Values estimated by a neural network for real and hypothetical materials (not first-principles results):

At the ML-r2SCAN+rVV10 level, glassy Al<sub>2</sub>O<sub>3</sub>–HfO<sub>2</sub>–PbO (22.7 mol% Al<sub>2</sub>O<sub>3</sub>, 39.3 mol% HfO<sub>2</sub>, 38 mol% PbO) (remark: a learned potential made the glass) shows a Young modulus of 79 GPa.